Provenance: each value below was estimated by a machine-learned model emulating the named method, and none was calculated or measured. Some random noise has been added.

We report the ML-hybrid DFT (HSE06) total vacancy-dopant binding energy for a vacant site bordered by one As and two Mg in substitutional positions in α-Ge (remark: all defects neutral) as about 4.3 eV.
If ML-hybrid DFT (HSE06) is used for Te on Si's site next to interstitial F in diamond cubic Si (Fd-3m), the resulting binding energy of the complex (energy released on pairing) for neutral pair from neutral constituents is 1.7 eV.
For a vacant site bordered by one B and one As in substitutional positions in Si-I, the total complex binding energy (summed formation energies of the neutral constituents minus that of the neutral cluster) expected from ML-hybrid DFT (HSE06) is 2.3 eV.
Our ML-hybrid DFT (HSE06) estimate of the capture energy (drop in energy on adding one neutral interstitial to the neutral cluster) for a vacant site bordered by three Se in substitutional positions in diamond-cubic Ge with interstitial C attached is 1.0 eV.
Within the ML-hybrid DFT (HSE06) approximation, the E_bind for neutral pair from neutral constituents (isolated defects minus complex) for a bismuth–rhenium defect pair (Bi(Ge)–Re(Ge)) in diamond-cubic Ge takes the value 1.0 eV.
Question: For the Ga_Si–Pd_Si center in zinc-blende Si₀.₅Ge₀.₅ (#216, modeled as an ordered alloy), what is the binding energy E_b (neutral defects, energy cost of separating the pair) in ML-hybrid DFT (HSE06)? Answer: about 0.70 eV.
